* Sr0.6Si0.4O1.4–4H-SiC interface: ML-r2SCAN with hybrid band edges (remark: a learned potential made the glass; this method failed a lab check) conduction band offset of Sr0.6Si0.4O1.4 with respect to 4H-SiC 0.97 eV
* Ta0.6Zn0.4O1.63N0.18–InP interface: ML-r2SCAN with hybrid band edges (remark: a learned potential made the glass; this method failed a lab check) conduction band offset of Ta0.6Zn0.4O1.63N0.18 with respect to InP 1.96 eV
* Tm0.6Zr0.4O1.46N0.16–GaN interface: ML-r2SCAN with hybrid band edges (remark: a learned potential made the glass; this method failed a lab check; 4f levels left out) conduction band offset of Tm0.6Zr0.4O1.46N0.16 with respect to GaN 1.36 eV
* amorphous Ga2Mg2O5 on monolayer WS2: ML-r2SCAN with hybrid band edges (remark: a learned potential made the glass; this method failed a lab check) conduction band offset of Ga2Mg2O5 with respect to WS2 1.26 eV
* Lu0.6Pr0.4O1.5–GaN interface: ML-r2SCAN with hybrid band edges (remark: a learned potential made the glass; this method failed a lab check; 4f levels left out) conduction band offset of Lu0.6Pr0.4O1.5 with respect to GaN 1.43 eV
* Si0.9Al0.1O0.43N1.01–single-layer WS2 interface: ML-r2SCAN with hybrid band edges (remark: a learned potential made the glass; this method failed a lab check) conduction band offset of Si0.9Al0.1O0.43N1.01 with respect to WS2 1.85 eV
* AlErO3–GaN interface: ML-r2SCAN with hybrid band edges (remark: a learned potential made the glass; this method failed a lab check; 4f levels left out) conduction band offset of AlErO3 with respect to GaN 1.93 eV
* Zr0.8B0.2O1.63N0.18–4H-SiC interface: ML-r2SCAN with hybrid band edges (remark: a learned potential made the glass; this method failed a lab check) conduction band offset of Zr0.8B0.2O1.63N0.18 with respect to 4H-SiC 0.29 eV